ML-r2SCAN+rVV10 gives phosphorus yttrium hafnium calcium oxide glass (P0.47Y0.23Hf0.18Ca0.12O2) (remark: a learned potential made the glass) a dens. of 4.38 g/cc. ML-r2SCAN predicts that a neutral vacancy on the Cd sublattice in HfCdAs2 (No. 156) (Cd-rich) has a defect formation energy of 0.93 eV. ML-r2SCAN gives V3WSn2C2 (No. 156) a shear modulus of 80 GPa. ML-r2SCAN+U predicts that BiO (bismuth monoxide) (No. 189) has an average linear thermal expansivity at T = 300 K of 13.6 ppm/K. ML-r2SCAN gives the Zr4Sc8Sn3As2PC6(0001) surface (No. 187) a γ_surf of 0.68 J m⁻². ML-r2SCAN gives TaO2B2 (No. 9) a formation enthalpy of -1.69 eV per atom. ML-r2SCAN gives the RaSrGa4O8(110) surface (No. 44) an IP of 5.52 eV. ML-r2SCAN+rVV10 gives CoAl(110) on YF3(010) (β-YF3 structure) (remark: this method failed a lab check) a W_sep of 0.35 J m⁻². ML-r2SCAN+rVV10 with HSE06 band edges gives the Li2Se(110)/Ag2SO4(001) heterojunction, coincidence cell 2 a valence band offset ΔEv (positive if lower in Ag2SO4) of 1.02 eV. ML-r2SCAN gives Y3MgAl12 (No. 123) a plasma frequency ωp of 5.17 eV. ML-r2SCAN gives a (041)-oriented surface of TaO(PO4) (tantalum oxyphosphate) (No. 63) a γ_surf of 0.98 J m⁻². ML-r2SCAN gives V12Cr2Ru10Rh5 (No. 47) an estimated bandgap of 0.00 eV. ML-r2SCAN predicts that the Sr2Ba2EuCu3O8(001) surface (No. 123) has a workfunction of 1.96 eV. ML-r2SCAN predicts that RbV4O10 (C2/m) has an estimated bandgap of 0.00 eV. ML-r2SCAN predicts that DyBiSe3 (No. 160) has a shear modulus of 16.7 GPa. ML-r2SCAN+rVV10 predicts that Li2NbO3 (No. 71) has an estimated bandgap of 0.00 eV.